Si4Ge2Ru3 in P2/m was studied in ML-r2SCAN, where its bulk modulus equals 187 GPa.
a (001)-oriented Mo4N3 surface in Cmcm was studied in ML-RPBE, where its adsorption energy of H by RPBE equals -0.62 eV.
AgMg(110) on BeO(11−20) (wurtzite structure) was studied in ML-r2SCAN+rVV10 (remark: this method failed a lab check), where its work of separation equals 0.57 J/m².
Within ML-r2SCAN+rVV10, amorphous 38Al2O3·59.2ZnO·2.8Ga2O3 (remark: a learned potential made the glass) is found to have a Young's modulus of 117 GPa.